Rough figures, taken from calculations and perturbed at random.

The entry for P for Si in plane 5 (site 1, with 1 Ge and 3 Si as neighbours) at a contact of amorphous Ti0.62(Si,Ge)0.38 on Si0.5Ge0.5, sample 3 records the approximate HSE06 + spin-orbit coupling dopant segregation energy referenced to the bulk as about -0.64 eV.
When F_i at the In0.5Al0.5As/InP(001) heterointerface (1.43 × 10¹⁴ atoms per square centimeter) is treated with approximate r2SCAN, the E_seg (relative to bulk In0.5Al0.5As) is about 0.0 eV.
Note that the approximate HSE06 migration barrier in the (0 0 1) plane for Mn interstitial migration in wurtzite GaN (P6_3mc, doubly positive, unpaired electrons: 5) is about 1.61 eV.
In the case of Cd in place of Ga or In at the interface of In0.25Ga0.75As on GaAs(001) (1.56×10¹⁴ per cm²), the site energy when replacing gallium in the interior of GaAs, with the main interface site taken as zero from approximate HSE06 is about 0.2 eV.
